Machine-learning estimates, not calculations

Compound  Functional  Remark  Work of separation [J/m²]
Y$_{2}$C$_{3}$(100) [I-43d] on top of CaAg(001) [Cmcm]  ML-predicted r2SCAN+rVV10  -  1.6
Sr$_{2}$PdO$_{3}$(001) [Immm] on top of CaAgAs(0001) [P-62m]  ML-predicted r2SCAN+rVV10  -  0.8
Pb(100) [Fm-3m] on top of CaCN$_{2}$(11-20) [R-3m]  ML-predicted r2SCAN+rVV10  this method failed a lab check: work of separation  0.43
SrF$_{2}$(110) [Fm-3m] on top of TlInSe$_{2}$(211) [I4/mcm]  ML-predicted r2SCAN+rVV10  -  0.41